Machine-learning estimates for real and hypothetical materials (not first-principles results)

Formula, Symmetry, System, Method, Result
Hf2AlLi2Si3, P-31m, (2-1-15) surface, ML-RPBE, adsorption energy of O by RPBE -1.68 eV
tetragonal Pt₂O(PO₄), I4₁/amd, (312) surface plane, ML-r2SCAN, adsorption energy of H2O by r2SCAN -1.58 eV
rhombohedral GeSb₂Se₄(112̄0), R3m, -, ML-RPBE, adsorption energy of H by RPBE 0.59 eV
Ti3Ni2Pd3, Immm, (011) surface, ML-RPBE, adsorption energy of OH by RPBE -1.56 eV
cubic LaPd₆ThO₈(211), Pm3̄, -, ML-RPBE, adsorption energy of C by RPBE 3.04 eV
trigonal Nb₅Mo₄(101̄2), P3̄m1, -, ML-RPBE, adsorption energy of O by RPBE -2.02 eV
Ti3VGa2N2, P3m1, (10-10) surface, ML-r2SCAN, adsorption energy of F by r2SCAN -2.01 eV
orthorhombic SiMg₅(131), Cmmm, -, ML-RPBE, adsorption energy of H by RPBE -0.18 eV
tetragonal PaAs₃Pt₄(103), I4/mcm, -, "ML-BEEF-vdW, on RPBE's structures", adsorption energy of H by BEEF-vdW -0.08 eV
orthorhombic ErZn₇InPt₅(010), Pmmn, -, ML-RPBE, adsorption energy of H by RPBE -0.18 eV
tetragonal Pt₄Ni₃Si(114), I4/mmm, -, ML-RPBE, adsorption energy of H by RPBE -0.39 eV
orthorhombic TlAuS(010), Cmcm, -, an ML model of the study of adsorption in HSE06+D4 (starting from r2SCAN's structures), adsorption energy of CO by HSE06+D4 -0.20 eV
hexagonal ErHg₃(0001), P6₃/mmc, -, ML-RPBE, adsorption energy of O by RPBE -1.12 eV
cubic zirconium(IV) molybdate(201), P2₁3, -, an ML model of the study of adsorption in HSE06 (starting from r2SCAN's structures), adsorption energy of NH3 by HSE06 -1.60 eV
monoclinic PtFe₄₀Mg₇(201̄), Cm, -, ML-RPBE, adsorption energy of C by RPBE 1.83 eV
MgCoIn2, Imm2, (010) surface, an ML model of the study of adsorption in HSE06+D4 (starting from r2SCAN's structures), adsorption energy of H by HSE06+D4 -0.36 eV
orthorhombic Hf₄Co₃Cu(001), Pmm2, -, ML-r2SCAN, adsorption energy of H by r2SCAN -0.93 eV
rhombohedral pentavanadium octasulfide (V₅S₈), R3m, (112̄0) surface plane, an ML model of the study of adsorption in HSE06 (starting from r2SCAN's structures), adsorption energy of CO by HSE06 -1.02 eV
hexagonal NdCoSn(112̄1), P6̄2m, -, an ML model of the study of adsorption in HSE06 (starting from r2SCAN's structures), adsorption energy of CO by HSE06 -2.22 eV
tetragonal PtAu(101), P4/mmm, -, ML-RPBE, adsorption energy of O by RPBE 1.84 eV
orthorhombic La₃Rh₄Ge₄(103), Immm, -, ML-r2SCAN, adsorption energy of NH3 by r2SCAN -0.91 eV
tetragonal TlYNbO₂(001), I4/mmm, -, ML-r2SCAN, adsorption energy of CH3 by r2SCAN 0.34 eV
tetragonal Y₂Ag(001), I4/mmm, -, an ML model of the study of adsorption in HSE06 (starting from r2SCAN+rVV10's structures), adsorption energy of H by HSE06 -0.87 eV
cubic La₂ZnGa(110), Fm3̄m, -, ML-RPBE, adsorption energy of H by RPBE -0.53 eV